Estimates, from a fitted model

Columns: ML-estimated Debye temperature [K]; ML-estimated T_m [K]; ML-estimated thermal conductivity λ [W/m·K]
NiAgP = 271, 1118, 18.0
ZnSbOs = 300, 1518, 13.8
scandium iodide = 134, 1009, 1.24
CoCdCl = 211, 936, 2.79
Dy<sub>0.94</sub>Nd<sub>0.06</sub> = 176, 1528, 7.8
Ga<sub>0.06</sub>Fe<sub>0.94</sub> = 443, 1545, 36.2
La<sub>2</sub>V<sub>9</sub>Cu<sub>6</sub>Ir = 296, 1398, 3.94
K(MnSe)2 = 196, 1404, 2.20
Ce<sub>3</sub>Ge<sub>4</sub>Pd<sub>3</sub> = 255, 1582, 4.08
ZnB2Si2O8 = 692, 1469, 5.4
Li<sub>2</sub>MgGe = 463, 1178, 3.43
Ni<sub>2</sub>SO<sub>5</sub> = 507, 1463, 5.3
Lu<sub>0.78</sub>Sc<sub>0.22</sub>MnSi = 360, 1725, 3.31
Al<sub>4</sub>Ir = 407, 1545, 16.2
Li3Mo2O6F3 = 350, 843, 1.83
Mg<sub>3</sub>Rh<sub>20</sub>B<sub>6</sub> = 350, 1680, 23.0
Mn<sub>2</sub>Cu<sub>2</sub>AlP<sub>2</sub>F<sub>5</sub> = 364, 1137, 1.48
Pd4Pt = 265, 1759, 61
SmFe11.08Mo0.92 = 378, 1538, 9.6
CaBa<sub>0.093</sub>Cu<sub>1.767</sub>P<sub>2</sub> = 349, 1484, 20.5
YPtSn = 264, 1971, 18.1
Y6Co1.33Al1.67 = 278, 1191, 1.33
Mn<sub>2</sub>CuCa<sub>2</sub>As<sub>2</sub>Sn<sub>2</sub> = 258, 1203, 2.46
SiCd = 266, 770, 24.3
Co<sub>2</sub>MnGa<sub>0.4</sub>Ge<sub>0.6</sub> = 425, 1603, 20.8
Pna21 NaP5 = 282, 673, 2.81
W<sub>7</sub>B<sub>3</sub> = 448, 2927, 33.9
Gd<sub>3</sub>Pd<sub>20</sub>As<sub>6</sub> = 229, 1424, 13.5
Si<sub>3</sub>Mo<sub>3</sub>Pt<sub>2</sub> = 362, 1848, 11.0
Nb<sub>2</sub>PtSe<sub>7</sub> = 205, 1371, 3.41
RuI<sub>2</sub>O = 170, 869, 2.66
YNi<sub>2</sub>O<sub>2</sub>Ge = 389, 1657, 15.5